Values estimated by a neural network for known or invented materials.

- Ba2Zn2SbAsF2 (space group P4mm): ML-r2SCAN meta-GGA effective mass of holes 0.46 m_0
- La2Y4Bi4O15 (space group P-1): ML-r2SCAN meta-GGA effective mass of holes 3.9 m_0
- RuSbAs (space group P21/c): ML-r2SCAN meta-GGA effective mass of holes 0.67 m_0
- CuBe2GaS4 (space group I-42m): ML-r2SCAN meta-GGA effective mass of holes 1.05 m_0
- C12H19Cl2S3OPd (space group P-1): ML-r2SCAN+rVV10 effective mass of holes 14.5 m_0
- C14H9O10S2Mg (space group P-1): ML-r2SCAN+rVV10 effective mass of holes 7.1 m_0
- Al19CeO30 (space group P1): ML-r2SCAN+U effective mass of holes 48 m_0
- FrNp2Tl2Cl11 (space group Cm): ML-r2SCAN+rVV10 effective mass of holes 21.7 m_0
- PuH2Cl6 (space group C2/c): ML-r2SCAN+rVV10 effective mass of holes 7.8 m_0
- barium molybdate (space group C2/m): ML-r2SCAN meta-GGA effective mass of holes 8.0 m_0
- Ag3NbTe2Se2 (space group Aem2): ML-r2SCAN+rVV10 effective mass of holes 0.56 m_0
- CsLi2AlO3 (space group Ama2): ML-r2SCAN meta-GGA effective mass of holes 3.9 m_0
- Ca9Tl3In3Bi2Te15 (space group P1): ML-r2SCAN+rVV10 effective mass of holes 0.61 m_0
- Rb3RuI7 (space group Cm): ML-r2SCAN+rVV10 effective mass of holes 2.80 m_0
- Zn7Si7Ag14Se29S (space group P-1): ML-r2SCAN+rVV10 effective mass of holes 2.13 m_0
- BiAlSn6O16 (space group R3c): ML-r2SCAN meta-GGA effective mass of holes 2.86 m_0
- Cs4K3RbZn8Sb8 (space group P312): ML-r2SCAN+rVV10 effective mass of holes 0.42 m_0
- AgAuF6 (space group P-1): ML-r2SCAN+U effective mass of holes 1.94 m_0
- Fr2Zn3(SO4)2(OH)6·4H2O (space group P-1): ML-r2SCAN meta-GGA effective mass of holes 16.6 m_0
- LiSbO2 (space group P21/c): ML-r2SCAN+rVV10 effective mass of holes 2.10 m_0
- C26H30F4O9 (space group C2): ML-r2SCAN+rVV10 effective mass of holes 17.4 m_0
- NaCeNiF6 (space group P-31c): ML-r2SCAN+U+rVV10 effective mass of holes 48 m_0
- KTlRuS4 (space group P-1): ML-r2SCAN+rVV10 effective mass of holes 2.01 m_0
- C12H18P4O2 (space group C2/c): ML-r2SCAN+rVV10 effective mass of holes 5.2 m_0
- GaGeBr3 (space group Cmcm): ML-r2SCAN+rVV10 effective mass of holes 0.70 m_0
- FrSrMoO2F6 (space group Imma): ML-r2SCAN meta-GGA effective mass of holes 19.3 m_0
- Cs2RbScBr6 (space group R3): ML-r2SCAN+rVV10 effective mass of holes 9.8 m_0
- LaTi7O12 (space group P1): ML-r2SCAN+U effective mass of holes 12.7 m_0
- SbAlO3 (space group C2/c): ML-r2SCAN+U effective mass of holes 2.34 m_0
- RaSi9Ge3Pb5S18 (space group P-1): ML-r2SCAN+rVV10 effective mass of holes 1.30 m_0
- Mg(BH3)2Cl2 (space group C2/m): ML-r2SCAN+U+rVV10 effective mass of holes 2.19 m_0
- C6H8Be2F6N4 (space group C2/c): ML-r2SCAN+rVV10 effective mass of holes 3.9 m_0